Estimates, from a fitted model

# ML-estimated band gap [electronvolts]; ML-estimated heat of formation [eV atom⁻¹]; ML-estimated Debye temperature [K]
Ta₂S₀.₇₅Se₇.₂₅I = 1.15 -0.53 161
Mg0.1Cd0.9Se = 1.97 -0.79 184
Y₂V₆CdSi₃O₂₅ = 3.08 -2.8 474
K₂S₀.₄Se₀.₆ = 1.96 -1.3 215
Tb2.92Lu0.08Mg0.5SiS7 = 2.67 -1.9 307
Cs₂Sn₂(BrF)₃ = 3.20 -2.0 136
Dy₄Si(SeO)₄ = 2.05 -2.9 284
Mg₄VMoO₈ = 1.57 -2.8 622
K₂Bi₂B₂O₇ = 3.44 -2.0 272
KScTe₂O₆ = 4.06 -2.0 281
Ag₃SBr₀.₄I₀.₆ = 1.01 -0.21 141
Si₀.₃Ge₀.₇BiTe₃ = 0.20 -0.20 161
YbHf2CuSe5 = 0.80 -1.4 211
KNi₂SbO₅ = 2.68 -1.6 403
W₀.₈₅Re₀.₁₅S₂ = 1.80 -0.8 257
Cm Sr4TbB3O10 = 5.86 -3.3 408
Cu₁.₈₇Li₀.₁₃GeS₃ (Cc, monoclinic) = 1.61 -0.43 327
Na₂Nb₇Bi₈O₂₆ = 3.02 -2.1 331
Na3BiSe3 = 1.51 -0.9 190
Tl₆Cu(MoO₅)₂ = 2.25 -1.3 169
ZnSi₀.₃Ge₀.₇As₂ = 1.33 -0.23 328
Cs₃Ru₂I₉ = 1.15 -0.9 96.9
RbIn₅S₇.₂O₀.₈ = 2.30 -0.9 215
BaIn2Te4 = 1.52 -0.9 152